Surrogate-model predictions

| Crystal | System | Functional | Remark | Transition level above valence band (-2/-3) [eV] |
|---|---|---|---|---|
| polar orthorhombic HfO2 | one Mo atom in place of a host Hf atom next to Sc at a site normally held by Hf | ML-HSE06 | shallow levels aren't counted | 5.33 |